crystal & space group & method & result \\
\hline
Mg$_{7}$Ga$_{3}$ & Im$\bar{3}$m, no. 229 & ML-r2SCAN & plasma frequency 5.7 eV \\
Ni$_{13}$Al$_{2}$ & P$\bar{1}$, no. 2 & ML-r2SCAN & plasma frequency 4.4 eV \\
Nb7B4C4 & Immm & ML-r2SCAN & plasma frequency 3.8 eV \\
Ni$_{14}$CoAg & Amm2, no. 38 & ML-r2SCAN & plasma frequency 5.5 eV \\
ZrTa2N & I4/mmm & ML-r2SCAN & plasma frequency 4.6 eV \\
Sc$_{2}$Tl$_{14}$SiRh$_{9}$ & R$\bar{3}$m, no. 166 & ML-r2SCAN & plasma frequency 2.7 eV \\
TiRhGe & Pnma, no. 62 & ML-r2SCAN & plasma frequency 2.6 eV \\
MgZr$_{2}$Ga$_{2}$Ge$_{2}$Pt & P2$_{1}$/m, no. 11 & ML-r2SCAN & plasma frequency 3.1 eV \\
Zr$_{4}$GaN$_{2}$ & I23, no. 197 & ML-r2SCAN & plasma frequency 2.7 eV \\
Zr$_{2}$Cr$_{3}$Fe & Amm2, no. 38 & ML-r2SCAN & plasma frequency 2.1 eV \\
Tb$_{2}$Ni$_{3}$Sn$_{5}$ & Ibam, no. 72 & ML-r2SCAN & plasma frequency 3.0 eV \\
BiGa$_{9}$Al$_{2}$ & P4/mmm, no. 123 & ML-r2SCAN & plasma frequency 8.6 eV \\
Ti$_{2}$CdN & P6$_{3}$/mmc, no. 194 & ML-r2SCAN & ħω_p (r²SCAN) 3.5 eV \\
Ba$_{4}$Sb$_{2}$PTe & P2/m, no. 10 & ML-r²SCAN+rVV10 & plasma frequency 1.9 eV \\
WMo$_{3}$B$_{4}$ & Amm2, no. 38 & ML-r2SCAN & plasma frequency 6.2 eV \\
TlSnP & P6$_{3}$mc, no. 186 & ML-r²SCAN+rVV10 & plasma frequency 2.5 eV \\
SrZrIn$_{2}$Ge$_{4}$ & Amm2, no. 38 & ML-r2SCAN & plasma frequency 3.8 eV \\
Ba$_{2}$Nb$_{3}$As$_{2}$ & C2/m, no. 12 & ML-r2SCAN & plasma frequency 2.3 eV \\
LuZn12 & I4/mmm & ML-r2SCAN & plasma frequency 5.9 eV \\
GeNb2Mo5 & I4/mmm & ML-r2SCAN & plasma frequency 5.0 eV \\
Ca$_{3}$Au$_{2}$In$_{9}$ & Immm, no. 71 & ML-r2SCAN & plasma frequency 4.1 eV \\
Pt2RhIn & P4/mmm & ML-r²SCAN, from the Fermi surface & average Drude plasma frequency 5.5 eV \\
TaNb$_{2}$Be$_{9}$ & R$\bar{3}$m, no. 166 & ML-r2SCAN & plasma frequency 3.4 eV \\
Si$_{3}$SbAs$_{2}$ & I4/mmm, no. 139 & ML-r²SCAN+rVV10, from the Fermi surface & average Drude plasma frequency 5.8 eV \\
DyY4Ti6As2S10 & P3m1 & ML-r2SCAN & plasma frequency 2.0 eV \\
C$_{3}$Pd$_{12}$Ga & Pm$\bar{3}$n, no. 223 & ML-r2SCAN & plasma frequency 2.8 eV \\
Y4Mg5Ga7Ni4 & Amm2 & ML-r2SCAN & plasma frequency 3.1 eV \\
Sc$_{2}$RuZn$_{16}$ & Fm$\bar{3}$m, no. 225 & ML-r2SCAN & plasma frequency 3.2 eV \\
BiPd6O8 & P-4m2 & ML-r2SCAN & plasma frequency 1.6 eV \\
Y$_{4}$RhBr$_{5}$ & C2/m, no. 12 & ML-r²SCAN+rVV10 & plasma frequency 1.4 eV \\
LaRhPF & P4/nmm, no. 129 & ML-r2SCAN & plasma frequency 2.1 eV \\
Hf4Zr4ZnFe & P-3 & ML-r2SCAN & ħω_p (r²SCAN) 2.4 eV \\